Properties predicted by machine learning for known or invented materials:

At the ML-r²SCAN+rVV10 level, the (101) surface of As2O3F4 [Pcca] shows an E_vac − E_VBM of 9.5 eV.
According to ML-r²SCAN+rVV10, the (110) B3 CaSe surface has an E_vac − E_VBM of 5.4 eV.
According to ML-r2SCAN meta-GGA, the (101) Li2C2 surface [#71] has an E_vac − E_VBM of 5.7 eV.
At the ML-r2SCAN meta-GGA level, the (110) Na2CuAlAs2 surface [#72] shows an E_vac − E_VBM of 3.1 eV.
According to ML-r2SCAN meta-GGA, the (101) AuAlSe2 surface [#115] has an E_vac − E_VBM of 5.7 eV.
According to ML-r2SCAN meta-GGA, the (100) Zn4B2O7 surface [#5] has an E_vac − E_VBM of 6.6 eV.
At the ML-r2SCAN meta-GGA level, the (110) Y2P4O13 surface [#20] shows an E_vac − E_VBM of 7.3 eV.
According to ML-r²SCAN+rVV10, the (010) surface of SrB2Se4 [Cccm] has an E_vac − E_VBM of 4.2 eV.
At the ML-r²SCAN+rVV10 level, the (2-1-11) SrU2S6 surface [#162] shows an E_vac − E_VBM of 5.7 eV.
According to ML-r2SCAN meta-GGA, the (01-1) La2ZrSi9PbO25 surface [#2] has an E_vac − E_VBM of 6.9 eV.
At the ML-r2SCAN meta-GGA level, the (10-11) NaBiTi2O6 surface [#146] shows an E_vac − E_VBM of 5.8 eV.
At the ML-r2SCAN meta-GGA level, the (120) surface of MoO2Cl2 [Pmm2] shows an E_vac − E_VBM of 8.1 eV.